These calculated values have been blurred a little, so none is exact

wurtzite AlN, calcium atom occupying an aluminum site next to a Mg_Al substitution / approximate HSE06 / pair binding energy at total charge -2: -0.55 eV
InGaZnO4 in P2/m, one Sn atom in place of a host Ga atom with the Li_Zn substitutional defect as its nearest neighbour, an ordered alloy / approximate HSE06 / energy lowering upon pairing, Li_Zn(+1) + Sn_Ga(+1) → Li_Zn–Sn_Ga(+2): -0.06 eV
cubic CdTe, Na on Cd's site next to a vacancy of Cd / approximate HSE06 / complex binding energy for total charge -1: 0.42 eV
diamond cubic Si in Fd-3m, As_Si-C_i complex / approximate HSE06 / binding energy for all-neutral constituents: 0.98 eV